Predictions of a model fitted to DFT:

At the ML-r²SCAN level, amorphous SiO2/HfO2 with an oxide layer of 75% Ba and 25% Lu (remark: a learned potential made the glass; this method failed a lab check; the HfO2 is largely crystalline) shows a threshold voltage shift ΔVth of -1.128 V.

According to ML-r²SCAN, the a-SiO₂/a-HfO₂ heterostructure with a ternary oxide interlayer of 75 cation% P and 25 cation% Ga (remark: a learned potential made the glass; this method failed a lab check; the HfO2 is largely crystalline) has a threshold voltage shift ΔVth of -0.298 V.